Values estimated by a neural network for materials that may not exist

Calculations on Nd2Gd4O9 (P21/c) (300 K) with ML-r²SCAN yield a tunnelling contribution as a percentage of thermal conductivity of 22.0.

Calculations on BaBeSiO4 (Cm) (at 300 K) with ML-r²SCAN yield a tunnelling contribution as a percentage of thermal conductivity of 14.4.

With ML-r²SCAN, we obtain for Si31O64As (C2) (300 K) a tunnelling contribution as a percentage of thermal conductivity of 36.9.

With ML-r²SCAN, we obtain for Cu3Na2TeO7 (R-3) (300 K) a tunnelling contribution as a percentage of thermal conductivity of 7.8.

With ML-r2SCAN+rVV10, we obtain for K3CeSc2Tl8Te4 (R3m) (at 300 K) a tunnelling contribution as a percentage of thermal conductivity of 18.4.

Calculations on MgBaS2 (Fm-3m) (300 K) with ML-r2SCAN+rVV10 yield a tunnelling contribution as a percentage of thermal conductivity of 9.8.

With ML-r²SCAN, we obtain for Li2SrIrO4 (P3121) (at 300 K) a tunnelling contribution as a percentage of thermal conductivity of 9.9.

With ML-r2SCAN+rVV10, we obtain for KN4O6Cl (P6/mmm) (300 K) a tunnelling contribution as a percentage of thermal conductivity of 22.5.

With ML-r2SCAN+U, we obtain for Rb2Zr6PbCl18 (R-3) (at 300 K) a tunnelling contribution as a percentage of thermal conductivity of 33.2.

With ML-r²SCAN, we obtain for ZrSi2O6 (R3m) (300 K) a tunnelling contribution as a percentage of thermal conductivity of 6.0.

Calculations on YbSr15As7P18 (C2/m) (300 K) with ML-r2SCAN+rVV10 yield a tunnelling contribution as a percentage of thermal conductivity of 10.6.

Calculations on GdCsS2O8 (P2/c) (300 K) with ML-r²SCAN yield a tunnelling contribution as a percentage of thermal conductivity of 19.1.

With ML-r²SCAN, we obtain for PdNa2F6 (P321) (300 K) a tunnelling contribution as a percentage of thermal conductivity of 34.9.

With ML-r²SCAN, we obtain for ScInAg2Te4 (I-4) (300 K) a tunnelling contribution as a percentage of thermal conductivity of 14.8.

With ML-r²SCAN, we obtain for SnCa5SrGe2 (Pnma) (300 K) a tunnelling contribution as a percentage of thermal conductivity of 19.9.

With ML-r²SCAN, we obtain for Al2NbTaGd6Te7S7 (R-3) (300 K) a tunnelling contribution as a percentage of thermal conductivity of 8.5.

Calculations on ScAgSrTe3 (P21/m) (300 K) with ML-r²SCAN yield a tunnelling contribution as a percentage of thermal conductivity of 13.3.

Calculations on RhGaSr3O6 (R-3c) (300 K) with ML-r²SCAN yield a tunnelling contribution as a percentage of thermal conductivity of 17.0.

Calculations on Y2CrO2Se2 (P-1) (at 300 K) with ML-r²SCAN yield a tunnelling contribution as a percentage of thermal conductivity of 6.6.

With ML-r²SCAN, we obtain for In2Y4BaSi2Sb4S8 (P21) (300 K) a tunnelling contribution as a percentage of thermal conductivity of 17.7.

With ML-r²SCAN, we obtain for TcBaSbO6 (P312) (300 K) a tunnelling contribution as a percentage of thermal conductivity of 7.1.

With ML-r2SCAN+U, we obtain for NiBeSi2O6 (C2/c) (300 K) a tunnelling contribution as a percentage of thermal conductivity of 3.1.

With ML-r²SCAN, we obtain for Na2Ba2B10O19H2 (C2) (300 K) a tunnelling contribution as a percentage of thermal conductivity of 21.1.

With ML-r2SCAN+rVV10, we obtain for BPS4 (P21) (300 K) a tunnelling contribution as a percentage of thermal conductivity of 1.7.

With ML-r²SCAN, we obtain for B2MoO6 (Pca21) (at 300 K) a tunnelling contribution as a percentage of thermal conductivity of 13.1.

With ML-r²SCAN, we obtain for Mn2SnS3OF (C2/c) (at 300 K) a tunnelling contribution as a percentage of thermal conductivity of 13.3.

With ML-r²SCAN, we obtain for Ag6CrSiO8 (I41/amd) (at 300 K) a tunnelling contribution as a percentage of thermal conductivity of 37.3.

With ML-r2SCAN+U, we obtain for MgIn2VO6 (P1) (at 300 K) a tunnelling contribution as a percentage of thermal conductivity of 4.7.

Calculations on Mg2CaAs2 (P42mc) (300 K) with ML-r2SCAN+rVV10 yield a tunnelling contribution as a percentage of thermal conductivity of 2.5.

With ML-r2SCAN+U, we obtain for BiY2SbO7 (Imma) (300 K) a tunnelling contribution as a percentage of thermal conductivity of 25.3.

With ML-r2SCAN+U, we obtain for NiBaF4 (Cmc21) (300 K) a tunnelling contribution as a percentage of thermal conductivity of 25.2.

With ML-r²SCAN, we obtain for InNaS2 (R-3m) (300 K) a tunnelling contribution as a percentage of thermal conductivity of 6.5.